Task: estimate the ML-DFT-r2SCAN result for ScPd/AlGaN₂(101̄0).
Answer: areal energy density of the interface -0.65 J m-2

Task: estimate the ML-DFT-r2SCAN result for YRh/CdS(101̄0).
Answer: areal energy density of the interface -1.18 J m-2

Q: What does ML-DFT-r2SCAN give for ScAl₃/6H-SiC(0001̄)?
A: The areal energy density of the interface is 1.61 J m-2.

Q: What does ML-DFT-r2SCAN give for ZrRu/Si(001), with interfacial La?
A: The areal energy density of the interface is 0.30 J m-2.

Task: estimate the ML-DFT-r2SCAN result for ScGa₃/InGaP₂(001).
Answer: areal energy density of the interface 0.14 J m-2

Task: estimate the ML-DFT-r2SCAN result for RhO₂/c-BN(001).
Answer: areal energy density of the interface -2.59 J m-2

Task: estimate the ML-DFT-r2SCAN result for YIn₃/3C-SiC(110).
Answer: areal energy density of the interface 1.95 J m-2

Task: estimate the ML-DFT-r2SCAN result for Ta/ZnO(0001).
Answer: areal energy density of the interface -2.98 J m-2

Task: estimate the ML-DFT-r2SCAN result for NiGa/CdTe(001).
Answer: areal energy density of the interface 0.94 J m-2

Q: What does ML-DFT-r2SCAN give for TaIr/Ge(111)?
A: The areal energy density of the interface is 0.99 J m-2.

Task: estimate the ML-DFT-r2SCAN result for BeCu on β-Ga2O3(001).
Answer: areal energy density of the interface -1.75 J m-2

Q: What does ML-DFT-r2SCAN give for C₄₉-TiSi₂/c-BN(110)?
A: The areal energy density of the interface is 3.10 J m-2.

Task: estimate the ML-DFT-r2SCAN result for YAs/AlN(101̄0).
Answer: areal energy density of the interface 2.21 J m-2

Task: estimate the ML-DFT-r2SCAN result for CaAl₂/ZnS(110).
Answer: areal energy density of the interface -0.84 J m-2

Q: What does ML-DFT-r2SCAN give for TaRu/AlGaN₂(101̄0)?
A: The areal energy density of the interface is 1.02 J m-2.

Task: estimate the ML-DFT-r2SCAN result for TiCr2 on Ge(111).
Answer: areal energy density of the interface 0.25 J m-2

Q: What does ML-DFT-r2SCAN give for Mo₃Si/Cd₂SeTe(001)?
A: The areal energy density of the interface is 1.53 J m-2.

Task: estimate the ML-DFT-r2SCAN result for Pt₃Si/Ge(001).
Answer: areal energy density of the interface 0.08 J m-2

Q: What does ML-DFT-r2SCAN give for Hf₅Sn₃/InP(001)?
A: The areal energy density of the interface is -0.30 J m-2.

Q: What does ML-DFT-r2SCAN give for VRh/ZnO(0001)?
A: The areal energy density of the interface is -1.14 J m-2.

Q: What does ML-DFT-r2SCAN give for NbAu2 on BeTe(110)?
A: The areal energy density of the interface is 1.17 J m-2.

Task: estimate the ML-DFT-r2SCAN result for NbCr₂/CdZnTe₂(001).
Answer: areal energy density of the interface 0.95 J m-2

Q: What does ML-DFT-r2SCAN give for Na on AlGaN2(0001)?
A: The areal energy density of the interface is 1.22 J m-2.

Task: estimate the ML-DFT-r2SCAN result for NbRh on AlSb(001).
Answer: areal energy density of the interface 0.25 J m-2

Task: estimate the ML-DFT-r2SCAN result for Cr on GaP(001).
Answer: areal energy density of the interface 1.23 J m-2

Q: What does ML-DFT-r2SCAN give for RuO2 on ZnS(110)?
A: The areal energy density of the interface is 0.17 J m-2.

Task: estimate the ML-DFT-r2SCAN result for SrSi/AlGaN₂(0001̄).
Answer: areal energy density of the interface 1.05 J m-2

Q: What does ML-DFT-r2SCAN give for Sm/GaSb(110)?
A: The areal energy density of the interface is -2.77 J m-2.

Q: What does ML-DFT-r2SCAN give for ZrSi₂/BeTe(110)?
A: The areal energy density of the interface is 0.56 J m-2.

Task: estimate the ML-DFT-r2SCAN result for ScNi/GaN(101̄0).
Answer: areal energy density of the interface -0.69 J m-2

Task: estimate the ML-DFT-r2SCAN result for CoSi₂/GaN(0001).
Answer: areal energy density of the interface 1.38 J m-2

Task: estimate the ML-DFT-r2SCAN result for MoRh₃/AlP(110).
Answer: areal energy density of the interface 0.49 J m-2